Estimates for ideal, clean interfaces

With ML-predicted r2SCAN+rVV10, we obtain for Fm-3m NaI(100) on Fm-3m MgO(100) a work of separation (WoS) of 0.25 J m-2.
With ML-predicted r2SCAN+rVV10, we obtain for Pmmn Cu3Sn(001) on an I222 Ag2BaSnSe4(010) substrate (remark: this method failed a lab check: work of separation) a work of separation (WoS) of 0.87 J m-2.
Calculations on P63/mmc AuSn(10-11) on a P63/mmc BaAgP(10-10) substrate with ML-predicted r2SCAN+rVV10 (remark: this method failed a lab check: work of separation) yield a work of separation (WoS) of 1.06 J m-2.
Calculations on Pm-3m RuAl(100) on an I4/mmm Gd2BiO2(001) substrate with ML-predicted r2SCAN+rVV10 yield a work of separation (WoS) of 3.52 J m-2.
With ML-predicted r2SCAN+rVV10, we obtain for Fm-3m TbTe(100) on a Fm-3m HgF2(100) substrate (remark: this method failed a lab check: work of separation) a work of separation (WoS) of 3.25 J m-2.
With ML-predicted r2SCAN+rVV10, we obtain for Fd-3m MgAl2O4(111) on Pna21 MgGeN2(010) a work of separation (WoS) of 2.33 J m-2.
Calculations on Cmcm Hf3AlN(001) on Pm-3m ScPt(110) with ML-predicted r2SCAN+rVV10 yield a work of separation (WoS) of 2.85 J m-2.
With ML-predicted r2SCAN+rVV10, we obtain for Pbcn Rh2S3(100) on an I4/mmm Ba2ZrO4(001) substrate a work of separation (WoS) of 0.97 J m-2.
With ML-predicted r2SCAN+rVV10, we obtain for Fm-3m AcH2(111) on Pnma MgB4(100) (remark: this method failed a lab check: work of separation) a work of separation (WoS) of 1.49 J m-2.
Calculations on Im-3m Cs(111) on a P63/mmc V2GaC(0001) substrate with ML-predicted r2SCAN+rVV10 yield a work of separation (WoS) of 0.83 J m-2.
With ML-predicted r2SCAN+rVV10, we obtain for P-6m2 WC(10-11) on a R-3m Ca2PI(0001) substrate (remark: this method failed a lab check: work of separation) a work of separation (WoS) of 0.44 J m-2.
With ML-predicted r2SCAN+rVV10, we obtain for P6/mmm MgB2(10-11) on an I4/mcm CoSn2(110) substrate a work of separation (WoS) of 1.66 J m-2.